Surrogate-model predictions

fcc Pb (100)/η′-Cu6Sn5 (100) junction
functional: ML-r2SCAN+rVV10
ideal work of separation: 1.17 J/m^2

hexagonal Cd (10-10)/hexagonal AlN (11-20) junction
functional: ML-r2SCAN+rVV10
remark: this method failed a lab check: work of separation
ideal work of separation: 0.95 J/m^2

hexagonal Ti (10-10)/hexagonal Hf (10-11) junction
functional: ML-r2SCAN+rVV10
ideal work of separation: 3.92 J/m^2

Pm-3m HoHg(111) on R-3m Bi4Se3(0001)
functional: ML-r2SCAN+rVV10
ideal work of separation: 2.55 J/m^2